{"compound": "LaO4PbSb", "space_group": "P21/c", "method": "ML-DFT (r2SCAN)", "estimated energy gap [eV]": 2.53}
{"compound": "BiO8P2Rb3", "space_group": "Cm", "method": "ML-DFT (r2SCAN)", "effective mass of a hole (m*h) [m_0]": 3.7}
{"compound": "cubic SrO(100)/scheelite-type CaWO4(112) heterojunction, fit 2", "method": "ML-r2SCAN+rVV10 with HSE06 band edges", "valence band step from CaWO4 to SrO [eV]": 2.34}
{"compound": "HfIn2Pd", "space_group": "R-3m", "method": "ML-DFT (r2SCAN)", "bulk modulus B [GPa]": 111}
{"compound": "O4SbTa", "space_group": "I41md", "system": "Ta-on-Sb antisite (Ta_Sb)", "method": "ML-DD-RSH-CAM", "remark": "further charges may be stable", "transition level ε(0/1-) measured from the VBM [eV]": 3.10}
{"compound": "crystalline Ir3Ta on amorphous HfO2", "method": "ML-DFT (r2SCAN)", "remark": "a learned potential made the glass", "work of adhesion Wad for rigid separation [J/m2]": 3.21}
{"compound": "stack with a mixed oxide of boron (50%) and phosphorus (50%) between amorphous SiO2 and amorphous HfO2", "method": "ML-DFT (r2SCAN)", "remark": "a learned potential made the glass; this method failed a lab check; the HfO2 is largely crystalline", "threshold voltage shift ΔVth [V]": -0.355}
{"compound": "Pt3Si/3C-SiC(110) metal-semiconductor junction", "method": "ML-DFT (r2SCAN)", "interfacial energy [J/m2]": 0.87}